{"compound": "monoclinic C3HF6KO4S2", "space_group": "C2/c", "method": "ML-r²SCAN with spin–orbit coupling", "linear spin-splitting coefficient of the conduction band [eV Å]": 0.0000}
{"compound": "amorphous B17.1Ca13.2Al12.4O57.4", "method": "ML-r²SCAN+rVV10", "remark": "a learned potential made the glass", "mean nearest-neighbour bond distance [angstrom]": 1.951}
{"compound": "orthorhombic Zn14Ga7Cu2Ag6Au4", "space_group": "Immm", "method": "ML-DFT-r2SCAN", "Re εr at 633 nm wavelength": -20.9}
{"compound": "triclinic C13H12Cl2MgBi3O3", "space_group": "P-1", "method": "ML-r²SCAN+rVV10 shifted to the HSE06 gap", "νd": 11.8}